ML-r2SCAN+rVV10 with HSE06 band edges predicts that the I4/mmm NbGa3(001)/P63mc ZnO(10-10) interface (remark: this method failed a lab check) has an electron injection barrier of -0.09 eV. ML-r2SCAN+rVV10 with HSE06 band edges predicts that the Fm-3m Pt(111)/Pbcm PbO(100) interface (remark: this method failed a lab check) has an electron injection barrier of 1.16 eV.